Output of a DFT surrogate for known or invented materials.

crystal  method  remark  density [g/cm^3]
Ta–Y–Hf–O glass (18.8 at.% Ta, 10.5 at.% Y, 2.6 at.% Hf and 68.1 at.% O)  ML-r2SCAN+rVV10  a learned potential made the glass  7.3
amorphous Si51La49 oxide  ML-r2SCAN+rVV10  a learned potential made the glass  4.6
amorphous La78Hf15Zr7 oxide  ML-r2SCAN+rVV10  a learned potential made the glass  6.6
GaSbSe glass (atomic ratio Ga:Sb:Se = 26:20:54)  ML-r2SCAN+rVV10  a learned potential made the glass  5.0
glassy GaMgP (atomic ratio Ga:Mg:P = 41:35:24)  ML-r2SCAN+rVV10  a learned potential made the glass  3.8
Ti–Mg–Ba–O glass (25.9 at.% Ti, 10 at.% Mg, 1.1 at.% Ba and 63 at.% O)  ML-r2SCAN+rVV10  a learned potential made the glass  3.8
glassy CoNbB (atomic ratio Co:Nb:B = 61:17:22)  ML-DFT (r2SCAN)  a learned potential made the glass  8.4
amorphous Zr69Ta22Ti5Nb4 oxide  ML-r2SCAN+rVV10  a learned potential made the glass  6.1
amorphous Hf47Al42Si11 oxynitride with 13% N  ML-r2SCAN+rVV10  a learned potential made the glass  6.6
amorphous Sn41Sb26Y26Zn7 oxide  ML-r2SCAN+rVV10  a learned potential made the glass  6.0
amorphous Al33Si25Hf25Ti17 oxide  ML-r2SCAN+rVV10  a learned potential made the glass  4.7
amorphous La79B21 oxynitride with 14% N  ML-r2SCAN+rVV10  a learned potential made the glass  5.8
Si–Hf–La–O–N glass (21.4 at.% Si, 12.6 at.% Hf, 4.2 at.% La, 36.4 at.% O and 25.3 at.% N)  ML-r2SCAN+rVV10  a learned potential made the glass  5.6
AgGeSiS glass (atomic ratio Ag:Ge:Si:S = 28:17:6:49)  ML-r2SCAN+rVV10  a learned potential made the glass  4.7
Al–Mg–O–N glass (26.7 at.% Al, 20.1 at.% Mg, 39.4 at.% O and 13.8 at.% N)  ML-r2SCAN+rVV10  a learned potential made the glass  3.0
Te–B–Al–O glass (17.2 at.% Te, 11 at.% B, 8.4 at.% Al and 63.4 at.% O)  ML-r2SCAN+rVV10  a learned potential made the glass  4.2
glassy FeAlB (atomic ratio Fe:Al:B = 51:18:31)  ML-DFT (r2SCAN)  a learned potential made the glass  6.0
Hf–Zr–Ti–O glass (18.7 at.% Hf, 13.3 at.% Zr, 1.3 at.% Ti and 66.7 at.% O)  ML-r2SCAN+rVV10  a learned potential made the glass  7.7
amorphous Y46Sc39Zr8Si7 oxynitride with 39% N  ML-r2SCAN+rVV10  a learned potential made the glass  4.6
W–Si–Hf–O glass (12.3 at.% W, 9.9 at.% Si, 7 at.% Hf and 70.8 at.% O)  ML-r2SCAN+rVV10  a learned potential made the glass  5.0
Y–Ta–O glass (17.8 at.% Y, 15.8 at.% Ta and 66.3 at.% O)  ML-r2SCAN+rVV10  a learned potential made the glass  6.8
amorphous As76Al17Sn7 oxide  ML-r2SCAN+rVV10  a learned potential made the glass  4.0
In–K–Na–Ge–O glass (23.7 at.% In, 8.5 at.% K, 6.2 at.% Na, 6.2 at.% Ge and 55.4 at.% O)  ML-r2SCAN+rVV10  a learned potential made the glass  5.3
amorphous Sn29Al25Ag24Si22 oxide  ML-r2SCAN+rVV10  a learned potential made the glass  5.0